These calculated values have been blurred a little, so none is exact

{"formula": "4H-SiC", "sg": "P63mc", "case": "N_C substitutional defect adjacent to a single P atom replacing Si", "xc": "approximate HSE06", "binding energy with the Fermi level at mid-gap [eV]": -1.04}
{"formula": "alpha-Al2O3", "sg": "R-3c", "case": "single Ti atom replacing Al and C occupying one O site side by side", "xc": "approximate HSE06", "complex binding energy, C_O(0) + Ti_Al(+1) → C_O–Ti_Al(+1) [eV]": 0.44}